Rough figures, taken from calculations and perturbed at random.

Going by approximate HSE, the energy on the substitutional site in the interior of Si relative to the main interface site for substitutional Te on Ge or Si sites at the Si/Si$_{0.75}$Ge$_{0.25}$(001) heterointerface (1.66×10¹⁴/cm²) (remark: the alloy is an ordered stand-in) should be 0.03 eV.
If you need the metastable E$_{CBM}$ - E(0/1-) for the (N$_{\mathrm{i}}$ + Si$_{\mathrm{Al}}$) complex in 2H-AlN, approximate HSE gives about 0.11 eV.
For a Ca(OH)$_2$/PtSe$_2$ van der Waals heterostructure, the conduction band offset ΔE$_c$ (positive if lower in the bottom layer) expected from approximate r²SCAN+rVV10 with HSE06 band edges is 2.84 eV.
As for the (F$_{\mathrm{O}}$ + Al$_{\mathrm{Ge}}$) complex in rutile GeO$_2$ (P4$_2$/mnm, tetragonal), the lowest obtained energy ΔE$_{min}$ at 4.41 Å defect spacing and charge 0, measured from the closest-pair configuration with approximate r²SCAN comes out at 0.4 eV.
We report the approximate HSE metastable E$_{CBM}$ - E(1+/0) for the (V$_{\mathrm{O}}$ + Sr$_{\mathrm{Zr}}$) complex in monoclinic ZrO$_2$ as 4.59 eV.
The table lists the approximate r²SCAN (VASP, relaxed, k points: 4) shift in the Schottky barrier for electrons for the gallium dopant replacing germanium at site 3 of atomic plane 3 (coordinated by 2 Ge and 2 Si) at the interface between Si$_{0.5}$Ge$_{0.5}$ and amorphous Ti$_{0.50}$(Si,Ge)0.50, sample 10 as about 0.25 eV.
If approximate r²SCAN is used for crystalline CrNb on amorphous HfO2 with 7 O/nm² between them (remark: a learned potential made the glass), the resulting work of separation with slabs frozen at the interface geometry is 2.71 J/m2.
Evaluating the energy difference ΔE (substitutional site in the 3rd Si atomic plane minus main interfacial site) for the Si$_{0.5}$Ge$_{0.5}$/Si(111) heterojunction with Se on an interfacial Ge or Si site (1.95×10¹⁴/cm²) (remark: the alloy is an ordered stand-in) with approximate r²SCAN gives about -0.03 eV.
As for the In$_{0.25}$Ga$_{0.75}$As-on-GaAs(001) heterointerface, the valence band offset ΔE$_v$ (positive if lower in GaAs) with approximate r²SCAN comes out at about 0.2 eV.
For the (Mg$_{\mathrm{Hf}}$ + Al$_{\mathrm{Hf}}$) complex in monoclinic HfO$_2$ (P2$_1$/c, monoclinic), the lowest obtained energy ΔE$_{min}$ at 4.54 Å defect spacing and charge -3, measured from the closest-pair configuration at the approximate r²SCAN level of theory is about 0.02 eV.
Entry for manganese hopping between interstitial positions in zinc-blende BN (F$\bar{4}$3m, cubic, q=+2, unpaired electrons: 1) (remark: If the spin changes on the way, to 3 unpaired electrons, the barrier in r2SCAN could be as low as 2.72 eV; If the spin changes on the way, to 3 unpaired electrons, the barrier in HSE06 could be as low as 2.59 eV): approximate HSE migration barrier for 3D percolation = about 2.46 eV.
Using approximate r²SCAN+rVV10 with HSE06 band edges, we find that the hole injection barrier for the hexagonal LaGa$_2$ (10$\bar{1}$1)/cubic InP (110) interface (remark: this method failed a lab check: a barrier's change between two metals on one substrate) is 1.12 eV.
For a system consisting of the interface of In$_{0.1875}$Al$_{0.3125}$Ga$_{0.5}$As with In$_{0.125}$Ga$_{0.875}$P$_{0.75}$Sb$_{0.25}$ on GaAs(001), the approximate HSE06 + spin-orbit coupling valence band offset ΔE$_v$ (positive if lower in the second layer) is -0.17 eV.
